{"compound": "KNaBi2Ti4O12", "space_group": "Amm2", "system": "Bi vacancy", "method": "ML-DD-RSH-CAM", "remark": "further charges may be stable", "charge-state transition level (0/-) referenced to the VBM [eV]": 1.75}
{"compound": "RhAs2", "space_group": "P21/c", "system": "C on As's site", "method": "ML-DD-RSH-CAM", "remark": "further charges may be stable", "charge-state transition level (0/-) referenced to the VBM [eV]": 0.01}
{"compound": "C14H12CuN4O4", "space_group": "C2/c", "system": "Zn on C's site", "method": "ML-hybrid DFT (HSE06)", "remark": "further charges may be stable", "charge-state transition level (0/-) referenced to the VBM [eV]": 2.63}
{"compound": "O3Y2", "space_group": "Ia-3", "system": "Al_Y", "method": "ML-DFT (r2SCAN)", "remark": "further charges may be stable", "charge-state transition level (0/-) referenced to the VBM [eV]": 5.23}
{"compound": "Ag2SnTe2Se", "space_group": "Cmc21", "system": "As on Te's site", "method": "ML-hybrid DFT (HSE06)", "remark": "further charges may be stable", "charge-state transition level (0/-) referenced to the VBM [eV]": 0.18}
{"compound": "beta-AsLiSe2", "system": "Fe_As", "method": "ML-r²SCAN with HSE06 band edges", "remark": "further charges may be stable", "charge-state transition level (0/-) referenced to the VBM [eV]": 0.76}
{"compound": "AgInTeSe", "space_group": "Cc", "system": "Te vacancy", "method": "ML-DD-RSH-CAM", "remark": "further charges may be stable", "charge-state transition level (0/-) referenced to the VBM [eV]": 1.07}
{"compound": "Rb6AlSb3", "space_group": "P21/m", "system": "N on Sb's site", "method": "ML-r²SCAN with HSE06 band edges", "remark": "further charges may be stable", "charge-state transition level (0/-) referenced to the VBM [eV]": 1.25}
{"compound": "F2Rb", "space_group": "I4/mmm", "system": "Rb_F", "method": "ML-hybrid DFT (HSE06)", "remark": "further charges may be stable", "charge-state transition level (0/-) referenced to the VBM [eV]": 4.17}
{"compound": "Lu2Ti4O11", "space_group": "C2/c", "system": "Co on Lu's site", "method": "ML-r²SCAN with HSE06 band edges", "remark": "further charges may be stable", "charge-state transition level (0/-) referenced to the VBM [eV]": 2.04}
{"compound": "Li8Nb7O24Ta", "space_group": "R3", "system": "H_i", "method": "ML-hybrid DFT (HSE06)", "remark": "further charges may be stable", "charge-state transition level (0/-) referenced to the VBM [eV]": 4.64}
{"compound": "Ba2Sc2(B2O5)(BO3)2", "space_group": "C2/c", "system": "Mg on Sc's site", "method": "ML-r²SCAN with HSE06 band edges", "remark": "further charges may be stable", "charge-state transition level (0/-) referenced to the VBM [eV]": 1.34}
{"compound": "Ga4HgP4Se", "space_group": "R3m", "system": "Si_P", "method": "ML-hybrid DFT (HSE06)", "remark": "further charges may be stable", "charge-state transition level (0/-) referenced to the VBM [eV]": 0.10}
{"compound": "Ge2LiN3", "space_group": "Cmc2_1", "system": "Ge_N", "method": "ML-hybrid DFT (HSE06)", "remark": "further charges may be stable", "charge-state transition level (0/-) referenced to the VBM [eV]": 2.72}
{"compound": "Cs3P7", "space_group": "Cm", "system": "C_P", "method": "ML-DD-RSH-CAM", "remark": "further charges may be stable", "charge-state transition level (0/-) referenced to the VBM [eV]": 1.77}
{"compound": "ordered Mg0.5Zn0.5Se", "space_group": "Cm", "system": "Sr_Zn", "method": "ML-r²SCAN+rVV10 with HSE06 band edges", "remark": "further charges may be stable", "charge-state transition level (0/-) referenced to the VBM [eV]": 3.36}
{"compound": "LaBiCu2O2Se2", "space_group": "P4mm", "system": "Sn on Bi's site", "method": "ML-r²SCAN with HSE06 band edges", "remark": "further charges may be stable", "charge-state transition level (0/-) referenced to the VBM [eV]": 0.11}
{"compound": "α-CdP2", "system": "N_P", "method": "ML-DD-RSH-CAM", "remark": "further charges may be stable", "charge-state transition level (0/-) referenced to the VBM [eV]": 1.86}
{"compound": "BiGaPt2Zr2", "space_group": "I-42d", "system": "Fe_Bi", "method": "ML-r²SCAN with HSE06 band edges", "remark": "further charges may be stable", "charge-state transition level (0/-) referenced to the VBM [eV]": 0.32}
{"compound": "O8Ta2ZnZr", "space_group": "P2", "system": "Ta_Zr", "method": "ML-r²SCAN with HSE06 band edges", "remark": "further charges may be stable", "charge-state transition level (0/-) referenced to the VBM [eV]": 4.78}
{"compound": "MgO3Ti", "space_group": "R-3", "system": "Al_Ti", "method": "ML-hybrid DFT (HSE06)", "remark": "further charges may be stable", "charge-state transition level (0/-) referenced to the VBM [eV]": 1.01}
{"compound": "orthorhombic LaLuO3", "system": "V_O", "method": "ML-DD-RSH-CAM", "remark": "further charges may be stable", "charge-state transition level (0/-) referenced to the VBM [eV]": 6.29}
{"compound": "Ag3NbS4", "space_group": "P-43m", "system": "interstitial H", "method": "ML-hybrid DFT (HSE06)", "remark": "further charges may be stable", "charge-state transition level (0/-) referenced to the VBM [eV]": 1.82}
{"compound": "ordered Mg0.2Zn0.8O", "space_group": "P3m1", "system": "As_O", "method": "ML-r²SCAN with HSE06 band edges", "remark": "further charges may be stable", "charge-state transition level (0/-) referenced to the VBM [eV]": 1.99}